Neither calculated nor measured, every value below is a machine-learned model's estimate of what the named method would find. Some random noise has been added.

Modelling substitutional B on the Ge site sitting between the Au (fcc) film and the Ge(001) surface (remark: an idealized interface) with estimated r2SCAN, one finds that the bulk-to-interface segregation energy is about 0.13 eV.
Modelling Os(0001) in contact with B-ended aluminium diboride-type ScB2(0001) across an interface containing F at 11.7 atoms per nm² (remark: this method has passed no lab check, and failed one on pairs that react) with estimated r2SCAN+rVV10, one finds that the relaxed separation work is 0.62 J/m².
Question: For a layer of Cu(111) on a substrate of fluorite-type SrF2(110) with 11.7 Cl atoms per square nanometre sandwiched between them (remark: this method failed a lab check: a work of adhesion's change between two substrates), what is the film-substrate work of separation (including relaxation, with the impurity remaining on the surface where it is more stable) in estimated r2SCAN+rVV10? Answer: about 0.3 J/m2.
Within estimated HSE06, the trap binding energy (last interstitial only, all species neutral, positive if trapped) for an interstitial Zn atom trapped by a vacant site bordered by four Ga in substitutional positions in germanium comes to 3.01 eV.
Applied to Al on a host lattice site at the interface of Si(001) with an overlayer of amorphous HfSiO4 (remark: an idealized interface; a learned potential made the glass), estimated r2SCAN gives the dopant segregation energy as -0.61 eV.
The capture energy (drop in energy on adding one neutral interstitial to the neutral cluster) that estimated HSE06 assigns to the complex formed when Cu at an interstitial site joins a monovacancy with two Mg substituted in its first shell in silicon is 1.73 eV.
Q: What is the estimated r2SCAN bulk-to-interface transfer energy (dopant energy at the best interface site minus that in the semiconductor) for a single Pd interstitial at an interface site in the NiSi (MnP type)/Ge(110) stack (remark: an idealized interface)? A: -1.98 eV.
What does estimated HSE06 give for the binding energy (separated minus paired, all defects neutral) of an interstitial O atom immediately neighbouring C on the Hf sublattice in polar orthorhombic HfO2? 0.2 eV.
For a system consisting of interstitial O in the first coordination shell of Cu at a site normally held by Si in SiGe (F-43m), the estimated HSE06 pair binding energy (neutral charge states, negative if unbound) is 1.0 eV.
The pairing energy (isolated neutral defects minus neutral pair, positive if bound) obtained with estimated HSE06 for the nearest-neighbour configuration of a single Mg atom replacing Mo and one Br atom in place of a host S atom in monolayer MoS2 is about 2.59 eV.
The estimated HSE06 functional places the defect-pair binding energy for one Sb atom in place of a host Hf atom with Pt at an interstitial site as its nearest neighbour in HfSiO4 (remark: all defects neutral) at about 2.0 eV.
At the estimated HSE06 level, the neutral-pair binding energy for the nearest-neighbour configuration of a substitutional B atom and W at an interstitial site in Si is about 1.9 eV.
The estimated HSE06 trapping energy (energy released when the neutral cluster binds one more neutral interstitial) for Cl at an interstitial site trapped by a vacancy decorated with three S on adjacent substitutional sites in Ge is about 3.4 eV.
For Co at a site normally held by Cd with the Se-on-Te substitution as its nearest neighbour in CdTe (remark: all defects neutral), the binding energy at the estimated HSE06 level of theory is about 0.02 eV.
With exchange and correlation described by estimated r2SCAN, the segregation energy (best interface site versus semiconductor bulk, negative values favour pile-up) for N substituting for Ge sitting between the TaGe2 (CrSi2 type) film and the Ge(110) surface (remark: an idealized interface) is -2.79 eV.
Q: What is the estimated HSE06 defect-pair binding energy for one C atom in place of a host Si atom directly beside one Y atom in place of a host Si atom in SiGe, ordered as zinc blende (the real alloy is random) (remark: all defects neutral)? A: 0.35 eV.
The segregation energy for substitutional Be on the Si site located at the Si(110)/Lu (hcp) boundary (remark: an idealized interface), according to estimated r2SCAN, is -1.4 eV.
